According to ML-r2SCAN, LaY₅In₃ (112̄2) [P6₃/mcm] has a surface energy of 1.03 J/m2.
At the ML-r²SCAN+U level, CoSc₃O₆ (101̄1) [R3̄] shows a surface energy of 1.83 J/m2.
At the ML-r²SCAN+rVV10 level, Cu(111) on anti-rutile-type Ti₂N(110) (remark: this method failed a lab check) shows a work of separation of 3.03 J/m².
According to ML-r2SCAN, YRh4B4 [P42/n] has a plasma frequency of 2.68 eV.
At the ML-r²SCAN+rVV10 with HSE06 band edges level, Co₂FeAl(100) (Fm3̄m) deposited on LiTaO₃(112̄0) (R3c) (remark: this method failed a lab check) shows an electron barrier of 1.24 eV.
At the ML-r2SCAN level, Zr₆TiCoBi₄ [I4₁/a] shows an energy of formation of -0.42 eV/atom.
At the ML-r2SCAN level, amorphous In₂O₃-WO₃-Al₂O₃ (33.3 mol% WO₃ and 5.8 mol% Al₂O₃, balance In₂O₃) (remark: a learned potential made the glass) shows a static dielectric constant of 16.2.
At the ML-r2SCAN level, amorphous Sc₂O₃/La₂O₃-doped SiO₂ (14.3 mol% Sc₂O₃ and 4.8 mol% La₂O₃) (remark: a learned potential made the glass) shows a formation energy of -3.15 eV/atom.
At the ML-r²SCAN+rVV10 with HSE06 band edges level, Pnnm OsP2(010) on C2/m AlNbO4(001) shows a valence offset (film less substrate) of 2.64 eV.
According to ML-r²SCAN+rVV10 with HSE06 band edges, SrMg₂Bi₂(0001) (P3̄m1) covered by MgCl₂(0001) (P3̄m1) has a valence offset (film less substrate) of -5.86 eV.
According to ML-r²SCAN+rVV10, the VS₂/ML MoSe₂ contact has a unrelaxed work of separation of 0.35 J/m².
According to ML-r2SCAN, BaInSiH [P3m1] has a hole mass of 0.37 m_e.